Estimates for ideal, clean interfaces

| Formula | Method | Remark | Ideal work of separation [J/m²] |
|---|---|---|---|
| rock-salt InTe(100)/rhombohedral KPrO2(0001) | surrogate r²SCAN+rVV10 | this method failed a lab check: work of separation | 0.4 |
| Pm-3m ZrRh3(100) on I4/mcm RbN3(001) | surrogate r²SCAN+rVV10 | this method failed a lab check: work of separation | 1.2 |
| hexagonal Hf5Ge3(10-10)/cubic RuAl(110) | surrogate r²SCAN+rVV10 | - | 4.2 |
| cubic BeS(110)/rhombohedral KLuS2(0001) | surrogate r²SCAN+rVV10 | - | 0.2 |
| B2 TiTc(110)/orthorhombic Zn2SnO4(010) [spinel (110)] | surrogate r²SCAN+rVV10 | this method failed a lab check: work of separation | 4 |
| orthorhombic VB(010)/tetragonal CuAl2(211) | surrogate r²SCAN+rVV10 | - | 4.1 |
| B2 TbMg(100)/hexagonal Co(0001) | surrogate r²SCAN+rVV10 | - | 3.3 |
| Pbcn V2C(110) on Ia-3 In2O3(110) | surrogate r²SCAN+rVV10 | this method failed a lab check: work of separation | 4 |
| Pt(111)/MoO2(100) interface | surrogate r²SCAN+rVV10 | this method has passed no lab check, and failed one on pairs that react | 1.6 |
| body-centered tetragonal In(110)/tetragonal LaOBr(001) | surrogate r²SCAN+rVV10 | this method failed a lab check: work of separation | 0.2 |
| monoclinic NbTe2(20-1)/cubic Si(100) | surrogate r²SCAN+rVV10 | this method failed a lab check: work of separation | 0.9 |
| β-Mo2N(001)/cubic Ar(100) | surrogate r²SCAN+rVV10 | this method failed a lab check: work of separation | 0.3 |